{"compound": "PtP2(100) [Pa-3] on BaZrO3(100) [Pm-3m]", "method": "ML-r²SCAN+rVV10", "remark": "this method failed a lab check", "ideal work of separation [J m-2]": 1.3}
{"compound": "Sm2O2S(0001) [P-3m1] on AlAs(110) [F-43m]", "method": "ML-r²SCAN+rVV10", "remark": "this method failed a lab check", "ideal work of separation [J m-2]": 1.1}
{"compound": "Nb2C(201) [Pnma] on Sc2Te3(001) [Fddd]", "method": "ML-r²SCAN+rVV10", "remark": "this method failed a lab check", "ideal work of separation [J m-2]": 1.7}
{"compound": "NbSb2(20-1) [C2/m] on MgO2H2(0001) [P-3m1]", "method": "ML-r²SCAN+rVV10", "remark": "this method failed a lab check", "ideal work of separation [J m-2]": 0.3}
{"compound": "Nd(0001) [P63/mmc] on LaMg2(111) [Fd-3m]", "method": "ML-r²SCAN+rVV10", "remark": "this method failed a lab check", "ideal work of separation [J m-2]": 1.8}
{"compound": "YSi2(10-10) [P6/mmm] on SiS2(010) [Ibam]", "method": "ML-r²SCAN+rVV10", "remark": "this method failed a lab check", "ideal work of separation [J m-2]": 0.2}
{"compound": "R-3 ScCl3(0001) on Pnma SrCO3(100)", "method": "ML-r²SCAN+rVV10", "remark": "this method failed a lab check", "ideal work of separation [J m-2]": 0.3}
{"compound": "CoSi2(110) [Fm-3m] on WO3(001) [P4/nmm]", "method": "ML-r²SCAN+rVV10", "remark": "this method failed a lab check", "ideal work of separation [J m-2]": 1.1}